crystal, symmetry, case, functional, remark, trap level Et − Ev (+1/0) [eV]
Na3LiTl9InTe8, #8, In(Te), ML-r²SCAN+rVV10 with HSE06 band edges, further charges may be stable, 0.63
Zn5SnS6, #12, Cl(S), ML-r²SCAN+rVV10 with HSE06 band edges, further charges may be stable, 1.97
BaAgYTe2S, #63, F(Te), ML-r²SCAN+rVV10 with HSE06 band edges, further charges may be stable, 1.46
indium antimonate, #14, P(Sb), ML-HSE06, further charges may be stable, 0.60
Li2CdSnS4, Pmn21, Bi on Sn's site, ML-r²SCAN with HSE06 band edges, further charges may be stable, 1.51
LaCuSe2, #14, I(Se), ML-r²SCAN with HSE06 band edges, further charges may be stable, 1.72
Mg4TiN4, Cmcm, N vacancy, ML-HSE06, further charges may be stable, 2.62
Ca2LaVO6, #146, W(V), ML-HSE06, further charges may be stable, 2.96
X1-yttrium orthosilicate, -, Hf(Y), ML-r²SCAN with HSE06 band edges, further charges may be stable, 5.60
Sm3IrO6, #148, Sm(i), ML-HSE06, further charges may be stable; 4f levels left out, 1.07
CaHg3TeSe3, #2, Hg(i), ML-HSE06, further charges may be stable, 1.16
Sr2RhTaO6, #87, H(i), ML-r²SCAN with HSE06 band edges, further charges may be stable, 2.44
roterbärite (BiCuPdSe3), -, Fe(Cu), ML-HSE06, further charges may be stable, 0.89
YCuZr2N4, #63, V(N), ML-DD-RSH-CAM, further charges may be stable, 1.03
lithium peroxide, #194, N(O), ML-HSE06, further charges may be stable, 0.90
Ca4Al21B3P24N2, #188, P(B), ML-r²SCAN with HSE06 band edges, further charges may be stable, 1.01
Ag2GaAlS4, #82, Cr(Ga), ML-r²SCAN with HSE06 band edges, further charges may be stable, 0.81
Ga(BrO3)3, #9, F(O), ML-DD-RSH-CAM, further charges may be stable, 3.58
SrCuScSe2S, #63, Eu(Sr), ML-HSE06, further charges may be stable, 0.29
MgIn3SnP5, #20, P(Mg), ML-DD-RSH-CAM, further charges may be stable, 1.43
HfP2O6, #205, Cu(i), ML-HSE06, further charges may be stable, 4.88
Cu3VS4, #215, Ni(Cu), ML-r²SCAN with HSE06 band edges, further charges may be stable, 0.35
AgMg2InSe4, I-42m, Ag on Mg's site, ML-HSE06, further charges may be stable, 0.01
In3AsSe6, #2, Sn(In), ML-DD-RSH-CAM, further charges may be stable, 1.15